crystal & symmetry & system & method & remark & result \\
\hline
monoclinic CuPdF$_{4}$ & P2$_{1}$/c, no. 14 & (011) slab & ML-r2SCAN meta-GGA & - & specific surface energy 0.52 J/m^2 \\
Cd2Zn2Te3Se & Cmm2 & (010) surface, from the bulk band edges & ML-HSE06 hybrid DFT & - & ionization energy 5.71 eV \\
Zn2TeS5 & Pnma & (210) surface & ML-r²SCAN+rVV10 & - & specific surface energy 0.34 J/m^2 \\
tetragonal Gd$_{4}$Al$_{3}$Hg$_{9}$ & I4$_{1}$/acd, no. 142 & - & ML-r²SCAN, from the Fermi surface & - & direction-averaged plasma frequency 2.78 eV \\
GaP/Al$_{0.625}$Ga$_{0.375}$As$_{0.0625}$Sb$_{0.9375}$ interface, pseudomorphic on AlSb(001) & - & - & ML-HSE06 + spin-orbit coupling & this method failed a lab check & valence band step from Al$_{0.625}$Ga$_{0.375}$As$_{0.0625}$Sb$_{0.9375}$ to GaP -0.07 eV \\
monoclinic ordered SnS$_{0.5}$Se$_{1.5}$ & Pm, no. 6 & - & ML-r²SCAN+rVV10 & - & incompressibility 33.8 GPa \\
Ca3Al8Mo4As6O36 & Cmc21 & - & ML-r²SCAN+U & - & shear elastic modulus 58 GPa \\
monoclinic Hf$_{2}$O(AsO$_{4}$)$_{2}$ & C2/m, no. 12 & - & ML-r2SCAN meta-GGA & - & static k value 10.1 \\
hexagonal Sc$_{6}$Ni$_{2}$Si & P$\bar{6}$, no. 174 & - & ML-r2SCAN meta-GGA & - & room-temperature resistivity 193 μΩ·cm \\
monoclinic ScAl$_{3}$N$_{4}$(010) [wurtzite (11-20)] with a tetragonal WSi$_{2}$(001) overlayer & - & - & ML-r²SCAN+rVV10 with HSE06 band edges & this method failed a lab check & electron injection barrier 1.83 eV \\
glassy Al$_{34.7}$Y$_{7.6}$O$_{46.2}$N$_{11.5}$ & - & - & ML-r2SCAN meta-GGA & a learned potential made the glass & static relative permittivity 10.9 \\
Be-doped Rh at 600 K & - & - & ML-r2SCAN meta-GGA & - & grain boundary segregation free energy -0.59 eV \\
ScMn6In6 & Immm & - & ML-r2SCAN meta-GGA & - & bare plasma frequency ω$_{pl}$ 2.33 eV \\
C15H16O4S & P-1 & - & ML-r²SCAN+U, with HSE06's ε∞ & - & static k value 3.74 \\
Ba4ZnO5 & I4122 & - & ML-r2SCAN meta-GGA & without LO-TO splitting & maximum zone-center phonon frequency (no LO-TO splitting) 507 cm-1 \\
tetragonal Th$_{2}$Hf & I4/mcm, no. 140 & (411) slab & ML-r2SCAN meta-GGA & - & specific surface energy 1.32 J/m^2 \\